Machine-learning estimates, not calculations

At the ML-predicted r²SCAN+rVV10 level, the BaB2O4(11-20)/MgO(100) interface shows an interfacial work of separation of 0.76 J/m^2.

At the ML-predicted r²SCAN+rVV10 level, the interface between RuAl(110) and Mo2N(100) (remark: this method has passed no lab check, and failed one on pairs that react) shows an interfacial work of separation of 3.83 J/m^2.

According to ML-predicted r²SCAN+rVV10, the Ti5Se4(100)/LaRu2(111) interface has an interfacial work of separation of 1.57 J/m^2.

At the ML-predicted r²SCAN+rVV10 level, the YbPd(111)/Dy(0001) interface shows an interfacial work of separation of 2.63 J/m^2.

At the ML-predicted r²SCAN+rVV10 level, the CaO(100)/AgI(110) interface shows an interfacial work of separation of 0.33 J/m^2.

According to ML-predicted r²SCAN+rVV10, the SnO2(100)/Li3Sb(110) interface has an interfacial work of separation of 1.93 J/m^2.

According to ML-predicted r²SCAN+rVV10, the Al(111)/ZrSi2(021) interface has an interfacial work of separation of 1.99 J/m^2.

At the ML-predicted r²SCAN+rVV10 level, the V3Ge(110)/FePt(101) interface shows an interfacial work of separation of 4.37 J/m^2.

At the ML-predicted r²SCAN+rVV10 level, the TaN(10-10) [P-6m2]/monoclinic MoO2(10-1) interface shows an interfacial work of separation of 1.51 J/m^2.

At the ML-predicted r²SCAN+rVV10 level, the GeS(100)/ZnTe(100) interface shows an interfacial work of separation of 0.39 J/m^2.

According to ML-predicted r²SCAN+rVV10, the NbGe2(10-10)/TaN(10-10) [P-6m2] interface has an interfacial work of separation of 1.97 J/m^2.

According to ML-predicted r²SCAN+rVV10, the interface between Ir(001) and TaB(111) (remark: this method has passed no lab check, and failed one on pairs that react) has an interfacial work of separation of 6.19 J/m^2.

According to ML-predicted r²SCAN+rVV10, the CsICl2(01-12)/ilmenite-type CaSnO3(01-12) interface has an interfacial work of separation of 0.41 J/m^2.

According to ML-predicted r²SCAN+rVV10, Pa-3 RuSe2(100) on I-42d AgAlSe2(101) has an interfacial work of separation of 0.74 J/m^2.

At the ML-predicted r²SCAN+rVV10 level, the Ag(111)/PdS2(001) interface (remark: this method failed a lab check: work of separation) shows an interfacial work of separation of 0.9 J/m^2.

At the ML-predicted r²SCAN+rVV10 level, the Ca3BiN(110)/Rb2TeCl6(110) interface shows an interfacial work of separation of 1.18 J/m^2.